At the ML-DFT-r2SCAN level, a crystalline PdRu electrode on a-HfO2, with 2 O/nm² at the interface (remark: a learned potential made the glass) shows an unrelaxed work of separation of 1.83 J/m².
According to ML-DFT-r2SCAN, a Ta3Rh electrode on a-HfO2 (remark: a learned potential made the glass) has an unrelaxed work of separation of 3.20 J/m².
According to ML-DFT-r2SCAN, crystalline ScN on amorphous Al2O3 (remark: a learned potential made the glass) has an unrelaxed work of separation of 1.75 J/m².
At the ML-DFT-r2SCAN level, a Hf3Ca electrode on a-HfO2 (remark: a learned potential made the glass) shows an unrelaxed work of separation of 3.05 J/m².
At the ML-DFT-r2SCAN level, a Ga3Fe electrode on a-HfO2, with 4.5 O/nm² at the interface (remark: a learned potential made the glass) shows an unrelaxed work of separation of 2.34 J/m².
According to ML-DFT-r2SCAN, a Mo3Ta electrode on a-HfO2 (remark: a learned potential made the glass) has an unrelaxed work of separation of 2.88 J/m².
At the ML-DFT-r2SCAN level, a crystalline MgNb electrode on a-Al2O3, with 4.5 O/nm² at the interface (remark: a learned potential made the glass) shows an unrelaxed work of separation of 2.55 J/m².
According to ML-DFT-r2SCAN, CdSr on amorphous Al2O3 (remark: a learned potential made the glass) has an unrelaxed work of separation of 2.04 J/m².